Compound	Symmetry	System	Method	Remark	Result
ZrPbN	P4/nmm	-	ML-DFT-PBEsol	-	elastic shear modulus 37 GPa
a-S-Mo-As (29 at.% Mo and 19 at.% As, balance S)	-	-	ML-r2SCAN+rVV10	a learned potential made the glass	ρ 4.6 g cm⁻³
two-layer GeS	-	-	ML-r2SCAN+rVV10	this method failed a lab check	interlayer separation energy 0.46 J m⁻²
Sn$_{2}$ZnCaSr$_{4}$Sb$_{2}$	R3m	-	ML-DFT-r2SCAN	-	plasma energy ħω_p 0.8 eV
cubic titanium nitride (100) on rhombohedral sodium lutetium sulfide (10$\bar{1}$4)	-	-	ML-r2SCAN+rVV10	this method failed a lab check	work of interfacial separation 0.8 J m⁻²
tetragonal tribarium silicate (110) on cubic gold(111)	-	-	ML-r2SCAN+rVV10	this method failed a lab check	work of interfacial separation 1.0 J m⁻²
ω-Hf	-	Te at infinite dilution	ML-DFT-r2SCAN	-	solution energy referenced to the solute's elemental chemical potential -0.3 eV
a-IGTO (Ga:In:Sn = 42:31:27)	-	-	ML-r2SCAN+rVV10	a learned potential made the glass	modulus of elasticity 119 GPa